Formula, Symmetry, Case, Theory, Remark, Ionization potential [eV]
triclinic ordered BiTe0.5Se2.5 (001) surface, "P-1, #2", from the bulk band edges, ML-HSE06, -, 5.7
tetragonal Sr2MnPuO6 (110) surface, "I4/m, #87", from the bulk band edges, ML-HSE06, -, 4.7
tetragonal CdGa2SiAs4 (001) surface, "I-42m, #121", from the bulk band edges, ML-r2SCAN, -, 4.9
cubic MgCoCr4O8 (111) surface, "F-43m, #216", from the bulk band edges, ML-HSE06, -, 5.1
monoclinic LaBe2B3O8 (010) surface, "Cc, #9", from the bulk band edges, ML-r2SCAN+rVV10, -, 7.2
C13H21NaO4, P1, "(100) surface, from the bulk band edges", ML-r2SCAN, -, 5.2
rhombohedral CaGa2Tl2O7 (10-14) surface, "R32, #155", from the bulk band edges, ML-r2SCAN, -, 6.7
monoclinic Mn2O2(SO4), "C2/c, #15", "(22-1) surface plane, from the bulk band edges", ML-r2SCAN, -, 6.8
HoAgSeS, P3m1, "(0001) surface, from the bulk band edges", ML-r2SCAN+rVV10, 4f levels left out, 5.2
orthorhombic Ca14CuCdO16 (201) surface, "Pmmm, #47", from the bulk band edges, ML-r2SCAN+U, -, 3.6
orthorhombic Li3CrF6 (100) surface, "Pnma, #62", from the bulk band edges, ML-HSE06, -, 8.1
monoclinic ordered Mg0.6Cd0.4O (102) surface, "P2_1/m, #11", from the bulk band edges, ML-HSE06, -, 5.6
monoclinic AsO2 (001) surface, "C2/m, #12", from the bulk band edges, ML-HSE06, -, 7.2
trigonal Cs2SnF6 (01-11) surface, "P-3m1, #164", from the bulk band edges, ML-HSE06, -, 10.3
AlFeO3, P-1, "(010) surface, from the bulk band edges", ML-r2SCAN+U, -, 6.9
LiVSe2, P63/mmc, "(11-24) surface, from the bulk band edges", ML-r2SCAN+rVV10, -, 4.8